Estimated by a model fitted to DFT

With ML-predicted r2SCAN+rVV10, we obtain for R-3m KErTe2(10-14) on P63/mmc BN(0001) a separation work of 0.28 J/m^2.
Calculations on P63/mmc Nd(0001) on I4/mmm Ca4P2O(110) with ML-predicted r2SCAN+rVV10 (remark: this method failed a lab check: work of separation) yield a separation work of 0.98 J/m^2.
Calculations on Ia-3 Sc2O3(110) on R-3m NaHF2(01-12) with ML-predicted r2SCAN+rVV10 yield a separation work of 1.25 J/m^2.
Calculations on Fm-3m MgSe(100) on Pm-3m K3OI(100) with ML-predicted r2SCAN+rVV10 yield a separation work of 1.12 J/m^2.
Calculations on Pt(111) [Fm-3m] deposited on Ar(100) [Fm-3m] with ML-predicted r2SCAN+rVV10 (remark: this method failed a lab check: work of separation) yield a separation work of 0.23 J/m^2.
Calculations on MgCu2(111) [Fd-3m] deposited on Ba3V2O8(0001) [R-3m] with ML-predicted r2SCAN+rVV10 (remark: this method failed a lab check: work of separation) yield a separation work of 1.18 J/m^2.
Calculations on YB12(111) [Fm-3m] deposited on In(101) [I4/mmm] with ML-predicted r2SCAN+rVV10 yield a separation work of 1.61 J/m^2.
Calculations on Fm-3m Rh(100) on I4/mmm MoSi2(101) with ML-predicted r2SCAN+rVV10 yield a separation work of 5.11 J/m^2.